Rough figures, taken from calculations and perturbed at random

| crystal | symmetry | system | theory | remark | result |
|---|---|---|---|---|---|
| HfZrO4 | Pc | W substituting for Hf, an ordered alloy | approximate HSE06 | - | E_C − ε(+2/+1) 2.42 eV |
| wurtzite GaN | - | Sc substituting for Ga in the first coordination shell of C on the Ga sublattice | approximate HSE06 | - | transition level below conduction band (+1/0) -0.39 eV |
| monoclinic ZrO2 | P21/c | F_i interstitial beside substitutional Si on the Zr sublattice | approximate HSE06 | the host may rearrange around Si_Zr–F_i(0); Si_Zr–F_i can rearrange into a lower defect | transition level below conduction band (0/-1) 3.41 eV |